Estimated by a model fitted to DFT

B2 TbMg (100) on top of delafossite PtCoO2 (0001)
functional: ML-estimated r²SCAN+rVV10
work of separation: 5.91 J/m²

tetragonal HgCdTe2 (100) [zincblende (110)] on top of tetragonal SrTiN2 (001)
functional: ML-estimated r²SCAN+rVV10
work of separation: 0.5 J/m²

cubic Fe (110) on top of orthorhombic YCuS2 (100)
functional: ML-estimated r²SCAN+rVV10
remark: this method failed a lab check: work of separation
work of separation: 1.7 J/m²

bcc Mo (100) on top of tetragonal Ba2PbO4 (001)
functional: ML-estimated r²SCAN+rVV10
remark: this method failed a lab check: work of separation
work of separation: 2.61 J/m²

tetragonal Ti2N (210) on top of trigonal BaMg2Sb2 (10-11)
functional: ML-estimated r²SCAN+rVV10
remark: this method failed a lab check: work of separation
work of separation: 1.49 J/m²

Pm-3m PrMg(110) on F-43m ZnSe(100)
functional: ML-estimated r²SCAN+rVV10
remark: this method failed a lab check: work of separation
work of separation: 1.79 J/m²

Pm-3m TiRu(111) on P-6m2 TaN(11-20)
functional: ML-estimated r²SCAN+rVV10
work of separation: 4.01 J/m²

hexagonal Zr (0001) on top of antifluorite Rh2P (110)
functional: ML-estimated r²SCAN+rVV10
work of separation: 4.33 J/m²

hexagonal ZnO (10-10) on top of scheelite CaWO4 (101)
functional: ML-estimated r²SCAN+rVV10
work of separation: 1.07 J/m²

cubic ZrRu (110) on top of cubic PbTiO3 (100)
functional: ML-estimated r²SCAN+rVV10
remark: this method failed a lab check: work of separation
work of separation: 2.33 J/m²

Fm-3m Al(111) on Pm-3m MgPd(100)
functional: ML-estimated r²SCAN+rVV10
work of separation: 3.36 J/m²

Ag(001) on NaTaO3(010) (orthorhombic perovskite structure)
functional: ML-estimated r²SCAN+rVV10
remark: this method failed a lab check: a work of adhesion's change between two substrates
work of separation: 0.57 J/m²